# Values estimated by a neural network for materials that may not exist

glassy 58SiO₂-21ZnO-21GeO₂ (mol%) | ML-r²SCAN+rVV10 (remark: a learned potential made the glass) | Young's modulus 59 GPa
Pt₁₂Ir₃Ga [P4/mmm, tetragonal] | ML-DFT-r2SCAN | ω_p 4.42 eV
LaCo₂SiGe [Cmmm, orthorhombic] | ML-DFT-r2SCAN | modulus of rigidity (G) 69 GPa
Ra9V2Zn6Cr2O30 [P1] | ML-r²SCAN+U | modulus of rigidity (G) 25.5 GPa